# Machine-learning estimates for materials that may not exist

Hf5Zr2NbGa5O24 (space group Cm, no. 8)
functional: ML-r²SCAN
electronic permittivity by r2SCAN: 4.4

YCoB (space group P4/nmm, no. 129), Y–Co antisite pair, charge: 0
functional: ML-r²SCAN
energy to exchange two nearby atoms: 5.1 eV